Source of all values: a machine-learned model estimating the named method's output, not calculations or measurements. Some random noise has been added.

Evaluating the binding energy (neutral pair relative to its separate neutral parts, positive if bound) for the H_i defect directly beside a vacancy on the S sublattice in zinc-blende ZnS with ML-HSE06 gives 3.1 eV.
Our ML-HSE06 estimate of the neutral-state binding energy for an extra Ta atom between lattice sites taken up by the O vacancy in wurtzite BeO is about 2.7 eV.
Evaluating the pairwise binding energy for Ru at an interstitial site immediately neighbouring one H atom in place of a host O atom in cuprite Cu2O (remark: all defects neutral) with ML-HSE06 gives 2.24 eV.
Going by ML-HSE06, the pairing energy (isolated neutral defects minus neutral pair, positive if bound) for a defect pair in MgO (Fm-3m) with H at a site normally held by O next to the O interstitial should be 4.4 eV.
Density functional theory with ML-HSE06 puts the defect-pair binding energy (all species neutral, positive for attraction) for a pair of adjacent defects in In0.5Ga0.5As, with In and Ga in alternate (001) planes (the real alloy is mostly random) comprising the Fe_Ga substitutional defect and one Sr atom in place of a host In atom at about 1.1 eV.
ML-HSE06 | a defect pair in InGaAs2 with the V_In defect next to substitutional S on the As site | defect-pair binding energy (all species neutral, positive for attraction) | 0.7 eV
Checked the ML-HSE06 binding energy (drop in energy from two distant neutral defects to one neutral pair) for P occupying one O site directly beside one Mo atom in place of a host Al atom in Al2O3 (C2/m) and got about 1.8 eV.
For one vanadium atom in place of a host W atom and a single Cr interstitial on neighbouring sites in bulk 2H-WS2, the ML-HSE06 binding energy (energy released when two neutral defects form a neutral pair) is about 2.0 eV.
For the pairing energy (isolated neutral defects minus neutral pair, positive if bound) of a complex of the Ti interstitial and the Te-on-C substitution at nearest-neighbour separation in 4H-SiC, ML-HSE06 yields about 0.18 eV.
